Calculated results with some random noise added

formula & space group & case & method & remark & binding energy (positive if they attract) (C_O(+6) + Ti_In(+1) → C_O–Ti_In(+7)) [eV] \\
\hline
bixbyite indium sesquioxide & Ia$\bar{3}$ & defect pair of carbon substituting for oxygen and titanium substituting for indium (C$_\text{O}$–Ti$_\text{In}$) & approximate hybrid DFT (HSE06) & C_O–Ti_In(+7) has rearranged away from the named sites; the host may rearrange around C_O–Ti_In(+7); C_O–Ti_In(+7) may not be converged; C_O(+6) may not be converged & -0.88 \\